Calculated results with some random noise added

With approximate HSE, we obtain for the La_{Hf}–S_{O} complex in monoclinic hafnium oxide (remark: a level of La_Hf–S_O may be missing) a binding energy E_b ((La_{Hf}-S_{O})^{-} from La_{Hf}^{-} + S_{O}^{0}, positive if bound) of 0.45 eV.